compound & space group & method & reflectance (450 nm) [%] \\
\hline
orthorhombic As1 Ni3 & Cmcm & ML-r2SCAN meta-GGA & 48.1 \\
Y3Ni2Al9 & Immm & ML-r2SCAN meta-GGA & 53.4 \\
tetragonal Al1 Sn2 Y1 & P4/mmm & ML-r2SCAN meta-GGA & 68.7 \\
tetragonal F3 Fe8 Pd12 Rh9 & P4/mmm & ML-r2SCAN meta-GGA & 61.4 \\